Properties predicted by machine learning (not calculations)

- HfFe₄Ba₈ [No. 139]: ML-r2SCAN elastic stiffness C11 33 GPa